Estimates, from a fitted model

The ML-estimated direct gap shown by Zn2Si is 2.6 electron-volts.
The tabulated ML-estimated smallest direct gap of KSbTe2 is 1.22 eV.